Surrogate-model predictions

1. 4H-SiC (P63mc), 1NN complex of a single B atom replacing C with Mg occupying one C site: ML-estimated HSE06 (remark: shallow levels aren't counted) +2/+1 thermodynamic level (from VBM) 0.43 eV
2. monoclinic HfO2, Sc_int in the +3 charge state: ML-predicted HSE06 long-range migration barrier 2.47 eV